Predictions of a model fitted to DFT for possibly hypothetical materials (not simulated directly).

Fr2RbInP4S14 [C2, monoclinic], evaluated at temperature T = 300 K | ML-r²SCAN+rVV10 | phonon thermal conductivity of the isotopically pure crystal 0.4 W m⁻¹ K⁻¹